# ML estimates for known or invented materials

NaAsP2O7 (P1), (101)-oriented surface, from the bulk band edges by ML-DFT-r2SCAN -> ionization energy 7.7 eV